Rough figures, taken from calculations and perturbed at random.

[approximate r2SCAN] The solute segregation energy at the strongest trapping site for Ga solute in Ag at 900 K is -0.29 eV.
Evaluating the ΔΦ_Bn for Se_i in the a-Ti0.50(Si,Ge)0.50 layer of a contact to Si0.5Ge0.5 (site 1, coordination 1 Ti + 4 Ge + 4 Si, sample 3) with approximate r²SCAN (Ansatz, on VASP's structure) gives 0.09 eV.
As for As substituting for Si in plane 3 (site 4, 4 Si neighbors) at the a-Ti0.50Si0.50/Si interface, sample 14, the dopant segregation energy referenced to the bulk with approximate r²SCAN (Ansatz, on VASP's structure, k points: 4) comes out at -1.0 eV.
For the transition level ε(+/0) measured from the VBM of a Mg_B-H_i pair in cubic boron nitride, approximate HSE06 yields -0.10 eV.
At the approximate PBE0 level, the pairing energy ((Mg_Zn–Li_i)^+ from Mg_Zn^0 + Li_i^+, positive if bound) for a Mg_Zn-Li_i pair in zinc oxide is 0.04 eV.
